# Surrogate-model predictions (not simulated directly)

When ZrSc3Au20 in C2/m is calculated with ML-r²SCAN, the phonon-limited resistivity at 300 K is 23.7 μΩ cm.
We ran ML-r²SCAN+U, with HSE06's ε∞ on GdGaO3 in P6_3cm and found that its static dielectric constant is 13.2.
We ran ML-r²SCAN on the Cu(In) alloy at 450 K and found that its free energy of segregation to grain boundaries is -0.57 eV.
We ran ML-r²SCAN on a dilute Bi solute in Pd in Fm-3m and found that its heat of solution from its element is -0.96 eV.
We ran ML-PBEsol + spin-orbit coupling on CaLaSc2Al2Ir4 in I4/mmm and found that its phonon-limited resistivity at 300 K is 35.3 μΩ cm.
We ran ML-HSE06 on Np_Cs in Cs3KNp2Te6 in C2/m (remark: further charges may be stable) and found that its transition level above valence band (+1/0) is 1.26 eV.
When FeAg15Sn4 in P4/mmm is calculated with ML-r²SCAN, the plasma frequency is 5.47 eV.
When tetragonal PrOI(001)/rhombohedral GeTe(11-20) is calculated with ML-r²SCAN+rVV10 (remark: this method failed a lab check), the work of separation is 0.22 J/m².
We ran ML-r²SCAN+rVV10 on a-Se-In-Ge (30 at.% In and 12 at.% Ge, balance Se) (remark: a learned potential made the glass) and found that its density is 5.31 g/cm³.
When H_i in CdAl3Sb5 in P-4 (growth conditions giving the lowest defect formation energy) is calculated with ML-r²SCAN with HSE06 band edges (remark: further charges may be stable), the formation energy with Fermi level in mid gap is 1.48 eV.
When Au2(SO3)2(SO4) in P2_1 is calculated with ML-r²SCAN+rVV10, the shear modulus is 10.7 GPa.
When Sr3LaLuO6 in R-3c is calculated with ML-r²SCAN (remark: without LO-TO splitting), the highest zone-center phonon frequency is 561 cm-1.
When V_Sb⁰ in Ti10CuSb6P4 in P-31m (Sb-rich chemical potentials) is calculated with ML-r²SCAN, the formation energy is 2.09 eV.
We ran ML-r²SCAN on Si3Sb4Te12Se in P4/m and found that its predicted band gap is 0.81 eV.
When a two-layer ZrTe2 slab is calculated with ML-r²SCAN+rVV10 (remark: this method failed a lab check), the work of separation is 0.323 J/m².
When the (010) surface of HfZr10Sc5N8 in C2/c is calculated with ML-RPBE, the adsorption energy of C by RPBE is 0.61 eV.
When Sr8Zn9Cu2SbAu2 in P-6 is calculated with ML-r²SCAN, the predicted band gap is 0.00 eV.
When CsIn2Ag3Pb3Cl18 in P2/c is calculated with ML-r²SCAN and r²SCAN+rVV10, the static dielectric constant is 11.6.
We ran ML-r²SCAN on amorphous Se61Sr39 oxynitride with 29% N (remark: a learned potential made the glass) and found that its formation energy is -1.74 eV/atom.
We ran an ML model of a learned potential on a-S-Si-Sb (9 at.% Si and 7 at.% Sb, balance S) and found that its density is 2.21 g/cm³.
When the (11-21) surface of Cr2P in P-62m is calculated with ML-GGA-PBEsol, the surface energy is 2.00 J/m2.
We ran ML-r²SCAN with HSE06 band edges on O_P in CdSnP2 in I-42d (growth conditions giving the lowest defect formation energy) (remark: further charges may be stable) and found that its formation energy with Fermi level in mid gap is 1.63 eV.
When K_Tl in KTlO2 in R-3m (growth conditions giving the lowest defect formation energy) is calculated with ML-r²SCAN with HSE06 band edges (remark: further charges may be stable), the formation energy with Fermi level in mid gap is 2.79 eV.
When F_Te in ordered GeTe0.25Se0.75 in R3m is calculated with ML-DD-RSH-CAM (remark: further charges may be stable), the transition level above valence band (+1/0) is 0.30 eV.